Estimated by a model fitted to DFT

Q: What does ML-r²SCAN+rVV10 give for Pbcn MgNb2O6(100) on Cmcm MgTi2O5(001)?
A: The ideal work of separation is 1.7 J/m².

Q: What does ML-r²SCAN+rVV10 give for Cmcm ZrSi2(010) on Pcca BiGaO3(100) (remark: this method failed a lab check: work of separation)?
A: The ideal work of separation is 2.7 J/m².

Task: estimate the ML-r²SCAN+rVV10 result for F-43m SiC(110) on Pnnm CaCl2(010).
Answer: ideal work of separation 1.1 J/m²

Q: What does ML-r²SCAN+rVV10 give for I41/amd Sn(100) on Pm-3m CsCl(110) (remark: this method failed a lab check: work of separation)?
A: The ideal work of separation is 0.3 J/m².

Q: What does ML-r²SCAN+rVV10 give for Pbcn V2C(110) on Pmmn CrSBr(001) (remark: this method failed a lab check: work of separation)?
A: The ideal work of separation is 0.8 J/m².

Task: estimate the ML-r²SCAN+rVV10 result for P63mc MoN(10-10) on R-3m CuAlO2(01-12) (remark: this method failed a lab check: work of separation).
Answer: ideal work of separation 1.9 J/m²

Q: What does ML-r²SCAN+rVV10 give for P-421c Pd4Se(100) on Pm-3m VIr3(110)?
A: The ideal work of separation is 4.5 J/m².

Q: What does ML-r²SCAN+rVV10 give for a Sr(111)/Y2Si2O7(110) stack (remark: this method failed a lab check: a work of adhesion's change between two substrates)?
A: The ideal work of separation is 0.8 J/m².

Task: estimate the ML-r²SCAN+rVV10 result for P4/mbm V3B2(100) on Pnma LaYO3(001) (remark: this method failed a lab check: work of separation).
Answer: ideal work of separation 2.1 J/m²

Q: What does ML-r²SCAN+rVV10 give for R-3m Sr2NI(10-14) on P-3m1 Ag2BaS2(10-11)?
A: The ideal work of separation is 0.8 J/m².

Q: What does ML-r²SCAN+rVV10 give for P6222 NbGe2(10-10) on Pna21 MgSiN2(100) (remark: this method failed a lab check: work of separation)?
A: The ideal work of separation is 2.4 J/m².

Task: estimate the ML-r²SCAN+rVV10 result for Pnma IrGe(011) on I4/mmm Gd2BiO2(001).
Answer: ideal work of separation 2.7 J/m²

Task: estimate the ML-r²SCAN+rVV10 result for I4/mmm Bi2O2Se(103) on R-3m RbLaS2(10-11).
Answer: ideal work of separation 0.9 J/m²

Q: What does ML-r²SCAN+rVV10 give for Pm-3m Ti3InN(110) on I4/mmm Rb2HgO2(001) (remark: this method failed a lab check: work of separation)?
A: The ideal work of separation is 3.4 J/m².

Q: What does ML-r²SCAN+rVV10 give for P4/mmm MnPt(001) on P63/mmc Ti(10-10)?
A: The ideal work of separation is 4.6 J/m².

Task: estimate the ML-r²SCAN+rVV10 result for Pm-3m SrMg(111) on P-3m1 Er2O2Se(0001) (remark: this method failed a lab check: work of separation).
Answer: ideal work of separation 1.3 J/m²

Task: estimate the ML-r²SCAN+rVV10 result for an In(101)/LiTaO3(10−10) stack (remark: this method failed a lab check: a work of adhesion's change between two substrates).
Answer: ideal work of separation 0.4 J/m²

Q: What does ML-r²SCAN+rVV10 give for P63/mmc ScTe(10-10) on R-3m KYS2(0001) (remark: this method failed a lab check: work of separation)?
A: The ideal work of separation is 0.2 J/m².

Q: What does ML-r²SCAN+rVV10 give for Ca(111) on C(001) (diamond structure) (remark: this method failed its lab check)?
A: The ideal work of separation is 2.7 J/m².

Q: What does ML-r²SCAN+rVV10 give for I41/amd Mo2N(001) on Im-3m Li(110)?
A: The ideal work of separation is 2.1 J/m².

Q: What does ML-r²SCAN+rVV10 give for a Ca(001)/C49-structured TiSi2(001) stack (remark: this method has passed no lab check, and failed one on pairs that react)?
A: The ideal work of separation is 1.7 J/m².

Task: estimate the ML-r²SCAN+rVV10 result for Cmcm Pd3Te2(010) on Pa-3 PtP2(110) (remark: this method failed a lab check: work of separation).
Answer: ideal work of separation 2.1 J/m²

Q: What does ML-r²SCAN+rVV10 give for Pm-3m ScPd3(100) on I-42m Cu2HgGeS4(001) (remark: this method failed a lab check: work of separation)?
A: The ideal work of separation is 2.3 J/m².

Q: What does ML-r²SCAN+rVV10 give for Fm-3m TbAs(100) on R3m NiS(10-11)?
A: The ideal work of separation is 1.2 J/m².

Task: estimate the ML-r²SCAN+rVV10 result for Pnma LaRhO3(100) on P-43m Cu3VSe4(110).
Answer: ideal work of separation 1.2 J/m²

Q: What does ML-r²SCAN+rVV10 give for Ru(0001) on MoC(10−10) (tungsten carbide structure) (remark: this method has passed no lab check, and failed one on pairs that react)?
A: The ideal work of separation is 5.4 J/m².

Q: What does ML-r²SCAN+rVV10 give for I41md NbP(101) on Im-3m W(100)?
A: The ideal work of separation is 5 J/m².

Task: estimate the ML-r²SCAN+rVV10 result for Im-3m Li(100) on Fddd RuGa2(010) (remark: this method failed a lab check: work of separation).
Answer: ideal work of separation 2.4 J/m²

Q: What does ML-r²SCAN+rVV10 give for Im-3m Fe(100) on I-4 ZnIn2Se4(100) (remark: this method failed a lab check: work of separation)?
A: The ideal work of separation is 1.4 J/m².

Task: estimate the ML-r²SCAN+rVV10 result for Fddd TiGe2(001) on C2/m ZnV2O6(10-1) (remark: this method failed a lab check: work of separation).
Answer: ideal work of separation 1.5 J/m²

Q: What does ML-r²SCAN+rVV10 give for Fddd TiSi2(111) on Pm-3m CoAl(110)?
A: The ideal work of separation is 3.4 J/m².

Task: estimate the ML-r²SCAN+rVV10 result for Cmcm VB(010) on P4/nmm BiOBr(001) (remark: this method failed a lab check: work of separation).
Answer: ideal work of separation 1 J/m²